Learned estimates of DFT results for real and hypothetical materials.

A neutral S vacancy in Y2Si3S6 (C2/m) (S-rich) was studied in ML-HSE06+D3, where its formation energy equals 3.30 eV.
A neutral N vacancy in DyTaN2 (Pnma) (N-rich) was studied in ML-r2SCAN meta-GGA, where its formation energy equals 3.51 eV.
A neutral Ti vacancy in TiAs (I41md) (Ti-rich) was studied in ML-r2SCAN meta-GGA, where its formation energy equals 2.66 eV.
Within ML-r2SCAN meta-GGA, a neutral S vacancy in Sc3BiS6 (C2/c) (S-rich) is found to have a formation energy of 2.51 eV.